Machine-learning estimates, not calculations

Compound; System; Functional; Result
quartz-type GeO2; I atom occupying an O site paired with Na replacing a Ge atom; surrogate HSE06; defect-pair binding energy for I_O(+1) + Na_Ge(-1) → I_O–Na_Ge(0) 3.77 eV
bulk 2H-MoS2; complex of an extra F atom between lattice sites and the Co interstitial at nearest-neighbour separation; ML-HSE06; E_B (neutral) 1.76 eV